Estimates, from a fitted model

# ML-estimated second-order elastic constant C11 [GPa]; ML-estimated enthalpy of formation [eV/atom]; ML-estimated incompressibility [GPa]
Al0.792Co6.32Cu0.008W0.88: 281 -0.09 209
SnB3 [Pm-3n]: 273 0.09 128
Ca3Mn0.78Ni1.22O6: 217 -2.54 144
Tb0.98Ho0.02: 69 -0.07 39.4
As0.8GaP0.2S4: 42.3 -0.46 23.2
ZnCo: 187 -0.11 147
Cu1.424Li0.356Se: 86 -0.42 58
Cu2.8992Co0.05Al0.9088Be0.142 [Fm-3m]: 156 -0.15 132
MnFe [Pm-3m]: 199 -0.02 142
NiGeO3: 350 -1.72 203
Zn0.04Ni0.96: 260 -0.02 184
CsZn2AgAs2F16: 53 -2.34 28.8
Sr(HO)2: 87 -2.01 31.8
MnTi: 170 -0.27 128
DyTa6Sn6: 238 -0.26 134
YHf2: 117 -0.07 74
HoIr8Os2: 535 -0.25 315
Si15Ni85: 278 -0.28 205
Co2Ni: 303 -0.03 191
Sr2Ir3S8 [R-3m]: 130 -0.98 86
NaCd2I5: 23.5 -0.86 14.4
LaCo [Pm-3m]: 83 -0.08 56
NaTlCl2: 37.4 -1.55 20.8
Fe0.376Mg0.564O: 272 -2.46 161